Task: estimate the ML-DFT-HSE06 result for SrHg3Ti4O12 [P63/mcm].
Answer: estimated band gap 3.16 eV

Task: estimate the ML-DFT-HSE06 result for SrS2 [C2/c].
Answer: estimated band gap 2.58 eV

Q: What does ML-DD-RSH-CAM give for antifluorite Na2O?
A: The estimated band gap is 5.72 eV.

Q: What does ML-DFT-HSE06 give for Sr3Mn2ZrO9 [P-3m1]?
A: The estimated band gap is 3.10 eV.